Predictions of a model fitted to DFT for possibly hypothetical materials (not calculations).

We ran ML-r²SCANh on hexagonal ZnLaAsO in P6_3mc, No. 186 (remark: without LO-TO splitting) and found that its ω_max(Γ) is 467 cm^-1.